Estimated by a model fitted to DFT

When P42/mnm Ti2N(110) on I4/mmm Ba2ZrS4(001) is calculated with ML-r2SCAN+rVV10 (remark: this method failed a lab check: work of separation), the interfacial work of separation is 1.62 J/m^2.
When low-temperature CrI3(0001) on a trigonal TiS2(0001) substrate is calculated with ML-r2SCAN+rVV10, the interfacial work of separation is 0.28 J/m^2.
When rutile-type RuO2(110) on a tetragonal Nb5Se4(110) substrate is calculated with ML-r2SCAN+rVV10, the interfacial work of separation is 1.72 J/m^2.
We ran ML-r2SCAN+rVV10 on monoclinic Cu6Sn5(110) on an orthorhombic SrCaSi(001) substrate (remark: this method failed a lab check: work of separation) and found that its interfacial work of separation is 1.68 J/m^2.